Neural-network predictions for possibly hypothetical materials.

ML-r2SCAN predicts that a-In0.83Si0.12Sn0.05O1.585 (remark: a learned potential made the glass) has a zero-frequency dielectric constant of 14.7.
ML-r2SCAN predicts that a-Zr0.53Ge0.24Ti0.23O2 (remark: a learned potential made the glass) has a zero-frequency dielectric constant of 19.1.
ML-r2SCAN predicts that amorphous C24B49N22Sc5 at 2.987 g/cm³ (remark: a learned potential made the glass) has a zero-frequency dielectric constant of 11.9.
ML-r2SCAN predicts that amorphous Zn76Ge19In5 oxide (remark: a learned potential made the glass) has a zero-frequency dielectric constant of 11.9.
ML-r2SCAN predicts that amorphous Ge27Sb61Se12 (remark: a learned potential made the glass) has a zero-frequency dielectric constant of 36.0.
ML-r2SCAN predicts that amorphous Mo74Bi26 oxide (remark: a learned potential made the glass) has a zero-frequency dielectric constant of 17.1.
ML-r2SCAN gives a-Zr0.7Mg0.16Sr0.14O1.7 (remark: a learned potential made the glass) a zero-frequency dielectric constant of 20.2.
ML-r2SCAN gives amorphous In42Ga28Sn16Zn14 oxide (remark: a learned potential made the glass) a zero-frequency dielectric constant of 14.5.
ML-r2SCAN predicts that a-Ti0.85Y0.15OxNy (N/(N+O) = 0.43) (remark: a learned potential made the glass) has a zero-frequency dielectric constant of 33.8.
ML-r2SCAN predicts that a-Hf0.84Zr0.1Al0.06O1.97 (remark: a learned potential made the glass) has a zero-frequency dielectric constant of 19.2.
ML-r2SCAN predicts that a-Hf0.93Mg0.07O1.93 (remark: a learned potential made the glass) has a zero-frequency dielectric constant of 18.9.
ML-r2SCAN gives Co16Ni60Si24 metallic glass (mass density 2.611 g cm⁻³) (remark: a learned potential made the glass) a zero-frequency dielectric constant of 16.2.
ML-r2SCAN predicts that a-Al0.51Si0.26B0.13Zr0.1O1.68 (remark: a learned potential made the glass) has a zero-frequency dielectric constant of 7.29.
ML-r2SCAN gives a-W0.32Si0.33Ti0.22Al0.13O2.255 (remark: a learned potential made the glass) a zero-frequency dielectric constant of 7.9.
ML-r2SCAN predicts that a-Sn0.34In0.25W0.22Te0.19O2.095 (remark: a learned potential made the glass) has a zero-frequency dielectric constant of 15.0.
ML-r2SCAN gives amorphous Al67Fe33 oxide (remark: a learned potential made the glass) a zero-frequency dielectric constant of 10.6.